Predictions of a model fitted to DFT for real and hypothetical materials (not simulated directly)

tetragonal AgAlCdSe4Zn in I-42m, no. 121, at T = 300 K | ML-r²SCAN | isotopically pure lattice thermal conductivity 1.9 W m⁻¹ K⁻¹
triclinic praseodymium titanate (Pr2Ti2O7) in P1, no. 1, at T = 300 K | ML-r²SCAN | isotopically pure lattice thermal conductivity 2.5 W m⁻¹ K⁻¹